Predictions of a model fitted to DFT for known or invented materials (not calculations).

ML-PBEsol + SOC predicts that SrPdSb [P6<sub>3</sub>/mmc, hexagonal] has a phonon-limited resistivity at 300 K of 31.6 μΩ cm.

ML-r2SCAN predicts that a dilute Mn solute in Al [P63/mmc] has a heat of solution from its element of -0.52 eV.

ML-r2SCAN predicts that Zr<sub>6</sub>PtZn<sub>5</sub> [Immm, orthorhombic] has a plasma frequency of 2.14 eV.

ML-r2SCAN predicts that the (20-21) surface of TlInW<sub>2</sub>O<sub>8</sub> [P6<sub>3</sub>/mmc, hexagonal] has an ionization energy of 7.30 eV.

ML-r2SCAN+rVV10 with HSE06 band edges predicts that CuAlS<sub>2</sub>(110) covered by SrCaGe(100) has a valence offset (film less substrate) of 1.64 eV.

ML-r2SCAN+rVV10 with HSE06 band edges predicts that monolayer HfS2 on TiTe2 (remark: this method failed a lab check) has an electron barrier of 0.29 eV.

ML-r2SCAN predicts that the (10-11) surface of NiO [P6<sub>3</sub>/m, hexagonal] (from the bulk band edges) has an ionization energy of 5.35 eV.

ML-HSE06 gives In on Cd's site in Cd7ZnTe8 [F-43m] (remark: further charges may be stable) a transition level above valence band (+1/0) of 1.61 eV.

ML-r2SCAN+rVV10 predicts that a PtTe contact to monolayer MoTe<sub>2</sub> has a unrelaxed work of separation of 0.35 J/m².

ML-r2SCAN+U gives TlNb(SO<sub>4</sub>)<sub>2</sub> [R-3, rhombohedral] a hole mass of 5.5 m_e.

ML-r2SCAN+rVV10 with HSE06 band edges gives a Rh(100) contact to monolayer MoSi<sub>2</sub>N<sub>4</sub> (remark: this method failed a lab check) an electron barrier of 0.40 eV.

ML-r2SCAN with HSE06 band edges gives Ge on Ga's site in Ga2Ge2O7 [P21/c] (remark: further charges may be stable) a transition level above valence band (+1/0) of 4.28 eV.